{"compound": "Fm-3m Cs2TeBr6(100)/Pnma YScO3(001), coincidence cell 4", "method": "ML-r2SCAN+rVV10 with HSE06 band edges", "ΔEv (Cs2TeBr6 relative to YScO3) [eV]": -0.24}
{"compound": "F-43m ZnTe(111)B/R-3m Sr3V2O8(0001)", "method": "ML-r2SCAN+rVV10 with HSE06 band edges", "ΔEv (ZnTe relative to Sr3V2O8) [eV]": 2.82}
{"compound": "F-43m CdTe(110) on Fm-3m Li2S(111)", "method": "ML-r2SCAN+rVV10 with HSE06 band edges", "ΔEv (CdTe relative to Li2S) [eV]": 0.33}
{"compound": "R3m GeTe(11-20)/I-42d CuAlSe2(110)", "method": "ML-r2SCAN+rVV10 with HSE06 band edges", "ΔEv (GeTe relative to CuAlSe2) [eV]": 0.84}
{"compound": "F-43m GaP(110)/I-42d CuGaS2(101)", "method": "ML-r2SCAN+rVV10 with HSE06 band edges", "ΔEv (GaP relative to CuGaS2) [eV]": 0.11}
{"compound": "P-3m1 MgBr2(0001) on Pnma CaZrO3(001)", "method": "ML-r2SCAN+rVV10 with HSE06 band edges", "ΔEv (MgBr2 relative to CaZrO3) [eV]": -1.20}
{"compound": "Fm-3m KF(100)/R3m InSe(0001)", "method": "ML-r2SCAN+rVV10 with HSE06 band edges", "ΔEv (KF relative to InSe) [eV]": -2.27}
{"compound": "Fm-3m BaO(100)/I-42d CuGaSe2(110), coincidence cell 3", "method": "ML-r2SCAN+rVV10 with HSE06 band edges", "ΔEv (BaO relative to CuGaSe2) [eV]": -0.64}
{"compound": "P3121 Te(10-10)/Pbcn MgNb2O6(100)", "method": "ML-r2SCAN+rVV10 with HSE06 band edges", "ΔEv (Te relative to MgNb2O6) [eV]": 2.32}
{"compound": "Fm-3m LiCl(100)/F-43m TaRuSb(110)", "method": "ML-r2SCAN+rVV10 with HSE06 band edges", "ΔEv (LiCl relative to TaRuSb) [eV]": -4.32}
{"compound": "Fm-3m AgCl(100) on P-4m2 InGaSb2(001) [zincblende (100)]", "method": "ML-r2SCAN+rVV10 with HSE06 band edges", "ΔEv (AgCl relative to InGaSb2) [eV]": -1.66}
{"compound": "I-42d CuGaSe2(101)/P42/nmc ZrO2(001)", "method": "ML-r2SCAN+rVV10 with HSE06 band edges", "ΔEv (CuGaSe2 relative to ZrO2) [eV]": 3.69}
{"compound": "P4mm PbTiO3(100)/Fm-3m GeTe(110)", "method": "ML-r2SCAN+rVV10 with HSE06 band edges", "ΔEv (PbTiO3 relative to GeTe) [eV]": -2.07}
{"compound": "Fm-3m LiI(110)/I4/mmm Ba2SnO4(001)", "method": "ML-r2SCAN+rVV10 with HSE06 band edges", "ΔEv (LiI relative to Ba2SnO4) [eV]": 0.63}
{"compound": "Fm-3m AgBr(111) on P63mc ZnS(0001)B [4H polytype]", "method": "ML-r2SCAN+rVV10 with HSE06 band edges", "ΔEv (AgBr relative to ZnS) [eV]": 0.50}
{"compound": "C2/c LiTa3O8(110) on P42/mnm GeO2(100)", "method": "ML-r2SCAN+rVV10 with HSE06 band edges", "ΔEv (LiTa3O8 relative to GeO2) [eV]": -0.44}